| Compound | Space group | Case | Method | Remark | Result |
|---|---|---|---|---|---|
| Fe10OF19 | P1 | - | ML-r2SCAN+U and HSE06 | - | static dielectric constant ε_0 7.5 |
| Ba2Au4In3Sb | P-4m2 | - | ML-r2SCAN | - | plasma energy 3.90 eV |
| a-Al2O3 covered by crystalline OsRh, with 7 interfacial O atoms per nm² | - | - | ML-r2SCAN | a learned potential made the glass; this method failed a lab check | effective work function of the metal on the dielectric 6.35 eV |
| MgMnWO6 | P42nm | - | ML-r2SCAN+U | - | electron effective mass m* 1.19 m_0 |
| LiNdS2 | R-3m | interstitial S, in the growth that favours it most | ML-r2SCAN+rVV10 with HSE06 band edges | further charges may be stable | formation energy with the Fermi level at midgap 1.28 eV |
| Y2Er2Cr8Ge5 | P-3m1 | - | ML-PBEsol | - | resistivity ρ at 300 K 131 micro-ohm cm |
| tetragonal Mn2Au(001)/ε-GaSe(0001) interface | - | - | ML-r2SCAN+rVV10 | this method failed a lab check | work of separation (WoS) 0.72 J m-2 |
| CdSe(10-10)/Nb3Rh interface | - | - | ML-r2SCAN | - | interface energy per unit area 0.64 J m-2 |